Properties predicted by machine learning for real and hypothetical materials.

AgCo6Mg2SbO16 (space group #4) was studied in ML-r2SCAN+U (remark: without LO-TO splitting), where its highest optical phonon frequency at Γ equals 703 1/cm.